Ba$_2$Cu$_4$SnGe$_3$ [P$\bar{4}$m2]
functional: ML-DFT-r2SCAN
lowest plasmon energy: 12.3 eV